Output of a DFT surrogate.

| formula | theory | remark | electron barrier [eV] |
|---|---|---|---|
| a-Sr0.8Ga0.2O0.8P0.2/3C-SiC stack | ML-r²SCAN with hybrid band edges | a learned potential made the glass; this method failed a lab check | 1.3 |